* Ga₀.₄₃₇₅In₀.₅₆₂₅As–AlSb₀.₄₃₇₅As₀.₅₆₂₅ heterointerface (substrate: In₀.₃₁₂₅Al₀.₆₈₇₅As₀.₈₇₅P₀.₁₂₅(001)): ML-HSE06 + SOC (remark: this method failed a lab check) electron barrier from the first layer into the second 0.73 eV
* In0.1875Al0.125Ga0.6875As/Al0.8125Ga0.1875As on GaAs(110): ML-HSE06 + SOC (remark: this method failed a lab check) electron barrier from the first layer into the second 0.22 eV
* Al₀.₄₃₇₅Ga₀.₅₆₂₅As₀.₀₆₂₅Sb₀.₉₃₇₅–Mg₀.₆₈₇₅Cd₀.₃₁₂₅Se heterointerface (substrate: In₀.₈₇₅Al₀.₁₂₅P(110)): ML-HSE06 + SOC (remark: this method failed a lab check) electron barrier from the first layer into the second -0.21 eV
* CdTe₀.₂₅S₀.₇₅–In₀.₀₆₂₅Ga₀.₉₃₇₅As₀.₈₁₂₅P₀.₁₈₇₅ heterointerface (substrate: InP(001)): ML-HSE06 + SOC (remark: this method failed a lab check) electron barrier from the first layer into the second 0.18 eV
* Ga₀.₇₅In₀.₂₅As–AlAs heterointerface (substrate: GaAs(110)): ML-HSE06 + SOC (remark: this method failed a lab check) electron barrier from the first layer into the second 0.28 eV
* AlP₀.₁₂₅As₀.₈₇₅–Ga₀.₆₂₅In₀.₃₇₅As heterointerface (substrate: GaAs(001)): ML-HSE06 + SOC (remark: this method failed a lab check) electron barrier from the first layer into the second -0.38 eV
* ZnTe₀.₆₈₇₅S₀.₃₁₂₅–Al₀.₀₆₂₅Ga₀.₉₃₇₅As₀.₈₁₂₅P₀.₁₈₇₅ heterointerface (substrate: InAs(001)): ML-HSE06 + SOC (remark: this method failed a lab check) electron barrier from the first layer into the second -0.64 eV
* Zn₀.₈₇₅Mg₀.₁₂₅S₀.₀₆₂₅Se₀.₉₃₇₅–Ge heterointerface (substrate: Ge(110)): ML-HSE06 + SOC (remark: this method failed a lab check) electron barrier from the first layer into the second -0.07 eV
* AlSb₀.₁₂₅As₀.₈₇₅–AlAs heterointerface (substrate: InP(001)): ML-HSE06 + SOC (remark: this method failed a lab check) electron barrier from the first layer into the second -0.03 eV
* Ga₀.₅In₀.₅As–Al₀.₆₈₇₅In₀.₃₁₂₅As heterointerface (substrate: GaAs(001)): ML-HSE06 + SOC (remark: this method failed a lab check) electron barrier from the first layer into the second 0.59 eV
* AlP₀.₅₆₂₅As₀.₄₃₇₅–Ge₀.₅Si₀.₅ heterointerface (substrate: InP(001)): ML-HSE06 + SOC (remark: this method failed a lab check) electron barrier from the first layer into the second -0.17 eV
* Al₀.₀₆₂₅Ga₀.₉₃₇₅As₀.₅P₀.₅–In₀.₁₂₅Al₀.₅₆₂₅Ga₀.₃₁₂₅As₀.₇₅P₀.₂₅ heterointerface (substrate: GaAs(001)): ML-HSE06 + SOC (remark: this method failed a lab check) electron barrier from the first layer into the second -0.01 eV
* In0.1875Ga0.8125As0.125Sb0.875/In0.6875Al0.125Ga0.1875As0.5P0.5 on InP(001): ML-HSE06 + SOC (remark: this method failed a lab check) electron barrier from the first layer into the second -0.37 eV
* In0.1875Al0.3125Ga0.5As/Hg0.625Cd0.375Se0.25Te0.75 on CdTe(001): ML-HSE06 + SOC (remark: this method failed a lab check) electron barrier from the first layer into the second -0.15 eV
* AlSb₀.₁₂₅As₀.₈₇₅–In₀.₆₂₅Al₀.₃₇₅As₀.₈₁₂₅P₀.₁₈₇₅ heterointerface (substrate: In₀.₉₃₇₅Ga₀.₀₆₂₅P(001)): ML-HSE06 + SOC (remark: this method failed a lab check) electron barrier from the first layer into the second -0.22 eV
* Al₀.₇₅Ga₀.₂₅As₀.₃₇₅Sb₀.₆₂₅–Al₀.₆₈₇₅In₀.₃₁₂₅As heterointerface (substrate: InP(001)): ML-HSE06 + SOC (remark: this method failed a lab check) electron barrier from the first layer into the second -0.23 eV
* Ge₀.₈₇₅Si₀.₁₂₅–HgTe₀.₀₆₂₅S₀.₉₃₇₅ heterointerface (substrate: InP(001)): ML-HSE06 + SOC (remark: this method failed a lab check) electron barrier from the first layer into the second -0.81 eV
* In₀.₅Al₀.₁₈₇₅Ga₀.₃₁₂₅As–InP₀.₅As₀.₅ heterointerface (substrate: InP(001)): ML-HSE06 + SOC (remark: this method failed a lab check) electron barrier from the first layer into the second -0.11 eV
* Cd₀.₃₁₂₅Mg₀.₆₈₇₅S₀.₅₆₂₅Te₀.₄₃₇₅–MgS heterointerface (substrate: InP₀.₅₆₂₅Sb₀.₄₃₇₅(110)): ML-HSE06 + SOC (remark: this method failed a lab check) electron barrier from the first layer into the second 0.22 eV
* MgTe–CdTe₀.₈₇₅S₀.₁₂₅ heterointerface (substrate: Zn₀.₁₂₅Cd₀.₈₇₅Te(001)): ML-HSE06 + SOC (remark: this method failed a lab check) electron barrier from the first layer into the second -1.21 eV
* In₀.₃₁₂₅Ga₀.₆₈₇₅As₀.₅P₀.₅–Mg₀.₆₈₇₅Cd₀.₃₁₂₅S heterointerface (substrate: GaAs(110)): ML-HSE06 + SOC (remark: this method failed a lab check) electron barrier from the first layer into the second 0.13 eV
* GaP₀.₅As₀.₅–AlAs heterointerface (substrate: In₀.₄₃₇₅Al₀.₅₆₂₅As(110)): ML-HSE06 + SOC (remark: this method failed a lab check) electron barrier from the first layer into the second 0.45 eV
* Ga₀.₁₂₅In₀.₈₇₅As–In₀.₁₂₅Ga₀.₈₇₅As₀.₄₃₇₅Sb₀.₅₆₂₅ heterointerface (substrate: InP(001)): ML-HSE06 + SOC (remark: this method failed a lab check) electron barrier from the first layer into the second 0.59 eV
* Ge₀.₉₀₆₂₅Si₀.₀₉₃₇₅–In₀.₃₇₅Ga₀.₆₂₅As₀.₉₃₇₅P₀.₀₆₂₅ heterointerface (substrate: Si(001)): ML-HSE06 + SOC (remark: this method failed a lab check) electron barrier from the first layer into the second -0.21 eV